Machine-learning estimates, not calculations

According to estimated HSE06, a single C interstitial in the first coordination shell of a single Cl atom replacing O in hexagonal La2O3 (P-3m1) (remark: shallow levels aren't counted) has a transition level above valence band (+3/+1) of 2.84 eV.
At the ML-predicted HSE06 level, Cl on the C sublattice immediately neighbouring a single Sb atom replacing C in 3C-SiC shows a binding energy (positive if they attract) (between neutral defects) of -0.13 eV.
At the ML-predicted r2SCAN level, Fe migration by the interstitial mechanism in MgO (Fm-3m) (rock-salt, charge +3) shows a migration energy of 0.77 eV.
At the ML-estimated HSE06 level, substitutional Te on the O site adjacent to the F-on-O substitution in low quartz (SiO2) shows a binding energy (attraction positive) for F_O(-1) + Te_O(0) → F_O–Te_O(-1) of 1.35 eV.
According to ML-predicted HSE06, a Te_Ge substitution paired with a missing Ge atom in Ge-I (remark: shallow levels aren't counted) has a transition level for +1/0 relative to the VBM of 0.02 eV.
According to ML-estimated HSE06, Ta on the Hf site paired with Ti replacing a Hf atom in ferroelectric orthorhombic HfO2 (remark: shallow levels aren't counted) has a (-5/-6) level measured from the valence band maximum of 5.84 eV.
At the surrogate HSE06 level, the In_Sn substitutional defect as a nearest neighbour of Sr at a site normally held by Sn in rutile SnO2 (P42/mnm) (remark: shallow levels aren't counted) shows a transition level above valence band (-1/-2) of 1.45 eV.
At the ML-HSE06 level, Y hopping via vacancies in GaP (F-43m) (zinc-blende, on Ga's site, paired with a vacancy of Ga, charge -3) shows an activation energy for migration of 2.37 eV.
According to ML-HSE06, In on Ga's site next to W on Ga's site in zinc-blende GaAs has a fixed-charge binding energy for In_Ga(0) + W_Ga(+2) → In_Ga–W_Ga(+2) of 0 eV.
At the ML-estimated HSE06 level, Si on N's site next to Zn on Ga's site in wurtzite GaN (remark: shallow levels aren't counted) shows a transition level for +4/+2 relative to the VBM of 0.92 eV.
At the ML-predicted HSE06 level, the Ge_Zr-Cu_i pair in monoclinic ZrO2 (P21/c) (remark: shallow levels aren't counted) shows a +3/+2 level, VBM-referenced of 0.46 eV.
At the ML-HSE06 level, the Cu_i-F_i pair in silicon shows a binding energy for E_F pinned at the valence band's top of -0.2 eV.